Estimated by a model fitted to DFT

{"formula": "monoclinic MoO2(010)/Ba2ZnN2(001) stack", "xc": "surrogate r2SCAN+rVV10", "remark": "this method failed a lab check: work of separation", "work of separation W_sep [J/m^2]": 1.47}
{"formula": "PtCoO2(11-20)/Pt(110) stack", "xc": "surrogate r2SCAN+rVV10", "work of separation W_sep [J/m^2]": 2.74}
{"formula": "LaOF(100)/FeAs2(101) stack", "xc": "surrogate r2SCAN+rVV10", "work of separation W_sep [J/m^2]": 0.87}
{"formula": "P6222 TaGe2(10-10) on F-43m CdS(110)", "xc": "surrogate r2SCAN+rVV10", "remark": "this method failed a lab check: work of separation", "work of separation W_sep [J/m^2]": 1.34}
{"formula": "SiC(100) (F-43m)/cubic GaN(110) stack", "xc": "surrogate r2SCAN+rVV10", "work of separation W_sep [J/m^2]": 2.98}
{"formula": "Rb2O(111)/GaAs(111)A stack", "xc": "surrogate r2SCAN+rVV10", "work of separation W_sep [J/m^2]": 0.46}
{"formula": "LaS(100)/Ba2CaWO6(112) stack", "xc": "surrogate r2SCAN+rVV10", "remark": "this method failed a lab check: work of separation", "work of separation W_sep [J/m^2]": 1.3}
{"formula": "ScNbO4(110)/Ba3W2O9(01-12) stack", "xc": "surrogate r2SCAN+rVV10", "work of separation W_sep [J/m^2]": 0.84}
{"formula": "MoP(0001)/GaAs(110) stack", "xc": "surrogate r2SCAN+rVV10", "remark": "this method failed a lab check: work of separation", "work of separation W_sep [J/m^2]": 3.27}
{"formula": "I4/mcm Mo2B(001) on Fm-3m Ag(100)", "xc": "surrogate r2SCAN+rVV10", "work of separation W_sep [J/m^2]": 3.15}
{"formula": "NiS(11-20)/MgB2(10-11) stack", "xc": "surrogate r2SCAN+rVV10", "work of separation W_sep [J/m^2]": 1.95}
{"formula": "P-3m1 Co2AlSi2(0001) on P6/mmm YB2(10-11)", "xc": "surrogate r2SCAN+rVV10", "work of separation W_sep [J/m^2]": 2.46}
{"formula": "I4/mmm WSi2(101) on I41md NbP(101)", "xc": "surrogate r2SCAN+rVV10", "work of separation W_sep [J/m^2]": 3.1}
{"formula": "Ag3Sn(100)/BiCuS2(001) stack", "xc": "surrogate r2SCAN+rVV10", "remark": "this method failed a lab check: work of separation", "work of separation W_sep [J/m^2]": 0.79}
{"formula": "Rh(001) on LaOBr(001) (matlockite structure)", "xc": "surrogate r2SCAN+rVV10", "remark": "this method failed a lab check: a work of adhesion's change between two substrates", "work of separation W_sep [J/m^2]": 0.79}
{"formula": "NbAs(001)/SnSe2(0001) stack", "xc": "surrogate r2SCAN+rVV10", "remark": "this method failed a lab check: work of separation", "work of separation W_sep [J/m^2]": 3.42}
{"formula": "Bi(0001) coating on YF3(010)", "xc": "surrogate r2SCAN+rVV10", "remark": "this method failed a lab check: a work of adhesion's change between two substrates", "work of separation W_sep [J/m^2]": 0.21}
{"formula": "Pnnm Zr2Se(110) on P4/mcc NbTe4(100)", "xc": "surrogate r2SCAN+rVV10", "work of separation W_sep [J/m^2]": 2.27}
{"formula": "TiSe(10-10)/NaCl(100) stack", "xc": "surrogate r2SCAN+rVV10", "remark": "this method failed a lab check: work of separation", "work of separation W_sep [J/m^2]": 0.21}
{"formula": "In(110)/Mg3NF3(100) stack", "xc": "surrogate r2SCAN+rVV10", "remark": "this method failed a lab check: work of separation", "work of separation W_sep [J/m^2]": 0.46}
{"formula": "Cmmm Ta5B6(010) on Im-3m Cr(111)", "xc": "surrogate r2SCAN+rVV10", "work of separation W_sep [J/m^2]": 4.88}
{"formula": "Tm(0001)/LiTl(100) stack", "xc": "surrogate r2SCAN+rVV10", "work of separation W_sep [J/m^2]": 2.04}
{"formula": "VIr3(111)/ScGe(001) stack", "xc": "surrogate r2SCAN+rVV10", "work of separation W_sep [J/m^2]": 3.44}
{"formula": "BaSrTi2O6(110) [perovskite (100)]/Sr2TiO4(001) stack", "xc": "surrogate r2SCAN+rVV10", "work of separation W_sep [J/m^2]": 2.97}
{"formula": "Fm-3m PaN(100) on I41md TaAs(103)", "xc": "surrogate r2SCAN+rVV10", "work of separation W_sep [J/m^2]": 2.28}
{"formula": "Pmmn Cu3Al(001) on Pbam Ru5Si3(100)", "xc": "surrogate r2SCAN+rVV10", "work of separation W_sep [J/m^2]": 3.91}
{"formula": "TaNi3(001)/CaIr2P2(0001) stack", "xc": "surrogate r2SCAN+rVV10", "remark": "this method failed a lab check: work of separation", "work of separation W_sep [J/m^2]": 3.24}
{"formula": "Si(100)/AgScSe2(10-14) stack", "xc": "surrogate r2SCAN+rVV10", "work of separation W_sep [J/m^2]": 1.76}
{"formula": "Ti(0001)/PtSn2(111) stack", "xc": "surrogate r2SCAN+rVV10", "work of separation W_sep [J/m^2]": 2.8}
{"formula": "Au(001) coating on ZnAl2O4(001)", "xc": "surrogate r2SCAN+rVV10", "remark": "this method failed a lab check: a work of adhesion's change between two substrates", "work of separation W_sep [J/m^2]": 0.78}
{"formula": "C2/m NbTe2(10-1) on I4/mmm Ca2ZnN2(001)", "xc": "surrogate r2SCAN+rVV10", "remark": "this method failed a lab check: work of separation", "work of separation W_sep [J/m^2]": 0.45}
{"formula": "P63/mmc Tm(10-11) on C2/m Nb6C5(110)", "xc": "surrogate r2SCAN+rVV10", "work of separation W_sep [J/m^2]": 3.9}